ML estimates for possibly hypothetical materials (not simulated directly):

ML-r²SCAN run on Sr2Zn15In2 [No. 166] finished: interband ε2 (0.5 eV) = 104
ML-r²SCAN+rVV10 and r²SCAN run on Cd7Cr22S40 [No. 5] finished: hole polaron mass = 2.6 m_e
ML-r²SCAN run on SrTl4Ag2 [No. 150] finished: states at Fermi level with spin-orbit coupling = 0.39 per eV per atom
ML-r²SCAN run on ScZrAu2Ga2 [No. 187] finished: reflectance (650 nm) = 51 %
ML-r²SCAN run on Ba2In22Co4NiS [No. 82] finished: mean interband ε2 from 800 to 2500 nm = 53
ML-r²SCAN+rVV10 with HSE06 band edges run on film of Aea2 Si2CN4(100) on F-43m GaP(110) finished: conduction offset (film less substrate) = 2.1 eV
ML-r²SCAN run on YSc3Pt4Sb4(311) [No. 215] finished: predicted gap at face = 0.1 eV
ML-r²SCAN run on Nb6AlTh [No. 38] finished: wavelength (dip in reflectance) = 429 nm
ML-r²SCAN with spin–orbit coupling run on LiIrCdH6 [F-43m] finished: conduction spin splitting coefficient α = 0.120 eV Å
ML-r²SCAN run on HfTh3Cu8Ge8 [Amm2] finished: absorption of a small sphere in water (400 to 700 nm) = 12 μm²/μm³
ML-r²SCAN run on Pd2SnAs [No. 59] finished: interband ε2 (5 eV) = 6.9
ML-r²SCAN with spin–orbit coupling run on BaAgScTe2O [No. 86] finished: valence spin splitting = 0.0 meV
ML-r²SCAN+U run on PbCFeO3 [Cmce] finished: lead of parallel spins over the best other order = -12 meV per magnetic atom
ML-r²SCAN run on Li7TaO6 [No. 146] finished: largest clamped film e31f = 0.8 C/m²
ML-r²SCAN+rVV10 and r²SCAN run on YSb3Te6 [R-3m] finished: mean longitudinal polar phonon = 15 meV
ML-r²SCAN+rVV10 with HSE06 band edges run on film of Pn-3m SiC2N4(100) on R-3m Sr3P2O8(01-12) finished: conduction offset (film less substrate) = -1.4 eV